Surrogate-model predictions

When ThTe(111) with a CoSi(111) overlayer is calculated with ML-r2SCAN+rVV10, the separation work is 3.16 J m⁻².

When NbRh3(100) with a Ni2In3(0001) overlayer is calculated with ML-r2SCAN+rVV10, the separation work is 3.15 J m⁻².

We ran ML-r2SCAN+rVV10 on ZrC(100) with a Hf(0001) overlayer and found that its separation work is 3.24 J m⁻².

When CuAl2(211) with a ZrIr3(111) overlayer is calculated with ML-r2SCAN+rVV10, the separation work is 4.32 J m⁻².